Estimates, from a fitted model

Each compound, then its ML-estimated highest phonon frequency [cm⁻¹]
Ba2NiSO6 1056
Ag0.67Te0.33 (silver telluride) 157
FeTbF6 637
Tl0.75Yb0.25PO4 1135
Cd0.82Zn0.18Se (cadmium zinc selenide) (P63mc) 219
CuInO 515
LiBr0.32Cl0.68 228
BeSr2SO6 1184
Gd0.97Eu0.03H3O3 3450
Mg2Co4H6WO12 2089
Cd3AsS4Br 377
VAg(AsSe3)2 337
RuRh2 intermetallic 236
K0.95Rb0.05SrB3H12 2397
As0.31Zn2P1.69O7 1222
BaCuO3 (barium copper oxide) 623
RhPtTe4 (rhodium platinum telluride) 202
ZnSe0.55S0.45 306
Sr3PN 358
OPd0.3Ir0.7C2 (P42/mmc) 1970
RbScTe2 (rubidium scandium telluride) 227
ZrC6 (zirconium carbide) 1525
SiCoPt 417
NaBrF6 598